Estimates for ideal, clean interfaces

compound; functional; work of separation [J/m²]
P2/c InNbO4(110) on Pnnm CaCl2(110); estimated r²SCAN+rVV10; 0.53
film of phosphorus(010) on calcium sulfate (001); estimated r²SCAN+rVV10; 0.23